{"formula": "CaCoN3", "sg": "C2/m", "xc": "ML-DFT (r2SCAN)", "electron band mass [m₀]": 3.5}
{"formula": "MnHfF6", "sg": "Cmme", "xc": "ML-DFT (r2SCAN)", "electron band mass [m₀]": 2.53}
{"formula": "KIn(CN)4", "sg": "I4_1/a", "xc": "ML-DFT (r2SCAN)", "electron band mass [m₀]": 4.4}
{"formula": "SrCdPbF10", "sg": "I-4", "xc": "ML-DFT (r2SCAN)", "electron band mass [m₀]": 4.3}
{"formula": "cubic Be3N2", "xc": "ML-DFT (r2SCAN)", "electron band mass [m₀]": 0.45}
{"formula": "BaTe3S6", "sg": "Cmc2_1", "xc": "ML-r2SCAN+rVV10", "electron band mass [m₀]": 0.57}
{"formula": "C16H12N4S2", "sg": "P-1", "xc": "ML-DFT (r2SCAN)", "electron band mass [m₀]": 4.6}
{"formula": "GdYH2Br4", "sg": "P-6m2", "xc": "ML-r2SCAN+rVV10", "electron band mass [m₀]": 18.9}
{"formula": "BaIrSbO6", "sg": "P312", "xc": "ML-DFT (r2SCAN)", "electron band mass [m₀]": 11.2}
{"formula": "C15H17BrN2O4", "sg": "P2_1", "xc": "ML-r2SCAN+rVV10", "electron band mass [m₀]": 8.8}
{"formula": "Li2TaO3", "sg": "Pmc2_1", "xc": "ML-DFT (r2SCAN)", "electron band mass [m₀]": 1.73}
{"formula": "Li2MgSnTe2S2", "sg": "Cm", "case": "carriers: electrons", "xc": "ML-HSE06 with spin-orbit coupling where it matters, over all directions", "electron band mass [m₀]": 0.34}